Surrogate-model predictions (not calculations).

Crystal & Symmetry & System & Functional & Remark & Result \\
\hline
CuZn2InSe4 & I-42m & Se vacancy, in the growth that favours it most & ML-r2SCAN with HSE06 band edges & further charges may be stable & formation energy with Fermi level in mid gap 1.9 eV \\
CdZn3Cs8F16 & C2/m, no. 12 & - & ML-r2SCAN+rVV10 & - & shear modulus 17 GPa \\
Sr2BBrO8 & P21/c, no. 14 & - & ML-r2SCAN+rVV10 & - & shear modulus 30 GPa \\
ZrCu5 contact to Ga2AsSb(001) & - & - & ML-r2SCAN with HSE06 band edges & this method failed a lab check & electron barrier 0.0 eV \\
NbScO4 & C2/c, no. 15 & - & ML-r2SCAN+rVV10 & - & estimated band gap 3.9 eV \\
Ag(111)/La-ended La2SiO5(010) interface & - & - & ML-r2SCAN+rVV10 & this method failed a lab check & work of separation 0.7 J/m² \\
CaBaSe2(100) surface & Pnma, no. 62 & from the bulk band edges & ML-r²SCAN & - & ionization energy 5.1 eV \\
YMn4Fe8 & Fmm2 & (010) surface & ML-r²SCAN & - & work function 3.8 eV \\
double-layer PtH & - & - & ML-r2SCAN+rVV10 & this method failed a lab check & work of separation 0.51 J/m² \\
AgCu3Li2P2S8 & P-4m2, no. 115 & V_S defect, optimal growth conditions for forming the defect & ML-r2SCAN+rVV10 with HSE06 band edges & further charges may be stable & formation energy with Fermi level in mid gap 1.2 eV \\
K0.5Na0.5Ta0.5Nb0.5O3/CaSn0.5Ge0.5O3 heterojunction on BaTiO3(001) & - & - & an ML model of a dielectric-dependent hybrid + spin-orbit coupling & this method failed a lab check & electron barrier from the first layer into the second 0.4 eV \\
NaSbO3/KTa0.5Sb0.5O3 heterojunction on SrHfO3(001) & - & - & an ML model of a dielectric-dependent hybrid + spin-orbit coupling & this method failed a lab check & hole barrier from the first layer into the second 0.0 eV \\